Values estimated by a neural network (not first-principles results):

With ML-r2SCAN+rVV10, we obtain for AgCuCsGaSe<sub>4</sub> (I-4, #82) a shear modulus of 10 GPa.
With ML-r2SCAN+U+rVV10, we obtain for Ca2NiMoO6 (C2/m) a shear modulus of 67 GPa.
Calculations on YNb<sub>3</sub>Sn<sub>2</sub>C<sub>2</sub> (R-3m, #166) with ML-r²SCAN yield a shear modulus of 73 GPa.
With ML-r²SCAN, we obtain for K<sub>3</sub>In<sub>2</sub>Te<sub>4</sub> (P1, #1) a shear modulus of 7 GPa.